Predictions of a model fitted to DFT for possibly hypothetical materials (not calculations)

ML-DFT-r2SCAN run on Sr5Sn2As6 in I-42m finished: in-plane (ab) electron effective mass = 0.21 mₑ